formula & symmetry & system & method & remark & result \\
\hline
Mg$_{2}$HfCo$_{9}$ & R-3m, #166 & - & ML-r2SCAN & - & formation energy from the elements -0.03 eV/atom \\
interface of Al$_{0.3125}$In$_{0.6875}$P with Al$_{0.5}$Ga$_{0.5}$As$_{0.75}$P$_{0.25}$ on a (001) GaAs substrate & - & - & ML-HSE06 with spin–orbit coupling & this method failed a lab check & conduction band step from In$_{0.6875}$Al$_{0.3125}$P to Al$_{0.5}$Ga$_{0.5}$As$_{0.75}$P$_{0.25}$ -0.02 eV \\
AlVO4 & I-4 & N on O's site & ML-r2SCAN with HSE06 band edges & further charges may be stable & (0/-1) acceptor level above the valence band 3.03 eV \\
film of MoSe$_{2}$(0001) [P6$_{3}$/mmc] on GaAs(110) [F-43m], coincidence cell 3 & - & - & ML-r2SCAN+rVV10 & this method failed a lab check & work of separation W$_{sep}$ 0.26 J/m2 \\
β-Al1.25Ga0.75O3/β-Al0.5Ga1.5O3 on β-Al1.25In0.25Ga0.5O3(001) & - & - & an ML model of a dielectric-dependent hybrid with spin–orbit coupling & this method failed a lab check & valence band step from β-Al$_{0.5}$Ga$_{1.5}$O$_{3}$ to β-Al$_{1.25}$Ga$_{0.75}$O$_{3}$ -0.21 eV \\
Ba5Er8Zn4O21 & C2/c & K on Zn's site & ML-r2SCAN with HSE06 band edges & further charges may be stable; 4f levels left out & (0/-1) acceptor level above the valence band 0.92 eV \\
PrPd5In & Im-3 & - & ML-r2SCAN & - & bulk elastic modulus 130 GPa \\
non-crystalline Hf$_{0.55}$Al$_{0.25}$Si$_{0.2}$O$_{x}$N$_{y}$ (N/(N+O) = 0.19) & - & - & ML-r2SCAN+rVV10 & a learned potential made the glass & energy of formation -3.04 eV/atom \\
Gd$_{2}$HfO$_{5}$(0 0 1) surface & Cmcm, #63 & from the bulk band edges & ML-HSE06 & - & valence band maximum below the vacuum level 4.90 eV \\
SrPt$_{11}$O$_{20}$ & P-1, #2 & - & ML-r2SCAN+U & - & bulk elastic modulus 209 GPa \\
Li$_{3}$FeI$_{4}$F & I-43m, #217 & - & ML-r2SCAN+U & - & estimated band gap 2.70 eV \\
Al$_{6}$AgPdRu$_{3}$(1 1 2) surface & P4/mmm, #123 & - & ML-r2SCAN & - & γ$_{surf}$ 1.86 J/m2 \\
Ca4Cu5Ga3 & Pmn21 & - & ML-r2SCAN & - & bulk elastic modulus 62 GPa \\
K$_{5}$VO$_{6}$ & C2/m, #12 & - & ML-HSE06 & - & estimated band gap 3.25 eV \\
Ru$_{4}$Si$_{3}$AsTe$_{4}$(0 0 1) surface & P-42m, #111 & - & ML-PBEsol & - & γ$_{surf}$ 0.27 J/m2 \\
SiO$_{2}$(110) (rutile type)/CuZn(110) interface & - & - & ML-r2SCAN+rVV10 & this method failed a lab check & work of separation W$_{sep}$ 0.77 J/m2 \\
interface of MgSe$_{0.5625}$S$_{0.4375}$ with Al$_{0.875}$In$_{0.125}$As on a (001) InAs$_{0.5}$P$_{0.5}$ substrate & - & - & ML-HSE06 with spin–orbit coupling & this method failed a lab check & conduction band step from MgS$_{0.4375}$Se$_{0.5625}$ to In$_{0.125}$Al$_{0.875}$As -0.28 eV \\
Li$_{2}$Hf$_{6}$O$_{13}$ & C2/m, #12 & Y$_{\mathrm{Hf}}$ center, Δμ at the growth limit of lowest defect ΔH$_{f}$ & ML-r2SCAN with HSE06 band edges & further charges may be stable & E$_{form}$ (E$_{F}$ at midgap) 0.15 eV \\
non-crystalline Al$_{2}$O$_{3}$-MgO-SiO$_{2}$ (36.4 mol% SiO$_{2}$ and 21.2 mol% Al$_{2}$O$_{3}$, balance MgO) & - & - & an ML model of a learned potential & - & density 2.69 g cm⁻³ \\
TaPd/a-HfO$_{2}$ stack & - & - & ML-r2SCAN & a learned potential made the glass & unrelaxed W$_{sep}$ 2.37 J/m2 \\
largely disordered HfPb on amorphous HfO2 & - & - & ML-r2SCAN & a learned potential made the glass & unrelaxed W$_{sep}$ 2.13 J/m2 \\
Ba2LaK5S6 & P-6 & - & ML-r2SCAN & - & formation energy from the elements -1.87 eV/atom \\
Mg3Si8H & R-3m & (0001) surface & ML-RPBE & - & RPBE adsorption energy of O -0.63 eV \\
Pb$_{6}$WO$_{6}$(BO$_{3}$)$_{2}$ & Cmcm, #63 & - & ML-r2SCAN+rVV10 & without LO-TO splitting & highest phonon wavenumber at q = 0 (without LO–TO splitting) 1332 cm^-1 \\
Cs$_{4}$In$_{4}$Co$_{3}$NiF$_{24}$ & P3, #143 & - & ML-r2SCAN+U & - & m$_{h}$* 41 mₑ \\
Y/ZnO(000-1) Schottky contact & - & - & ML-r2SCAN with HSE06 band edges & this method failed a lab check & electron barrier height -0.06 eV \\
PbTaO2 & P-6m2 & - & ML-r2SCAN+rVV10, from the Fermi surface & - & average plasma frequency ω$_{p}$ 5.98 eV \\
Bi & R-3m, #166 & dilute solid solution of niobium & ML-r2SCAN+rVV10 & - & ΔH$_{sol}$ (elemental solute reference) 2.59 eV \\
Cs$_{6}$MgCl$_{8}$ & P6$_{3}$/mmc, #194 & - & ML-r2SCAN & - & high-frequency dielectric constant ε$_{∞}$ (r2SCAN) 2.42 \\
a-B$_{27}$Co$_{24}$Fe$_{35}$Ta$_{14}$ & - & - & ML-r2SCAN & a learned potential made the glass & density 9.69 g cm⁻³ \\
a-B$_{0.6}$Tm$_{0.4}$O$_{1.5}$/GaN & - & - & ML-r2SCAN with hybrid band edges & a learned potential made the glass; this method failed a lab check; 4f levels left out & conduction band step from GaN to B$_{0.6}$Tm$_{0.4}$O$_{1.5}$ 3.15 eV \\
NbRh/SiGe(110) Schottky contact & - & - & ML-r2SCAN with HSE06 band edges & this method failed a lab check & electron barrier height 0.70 eV \\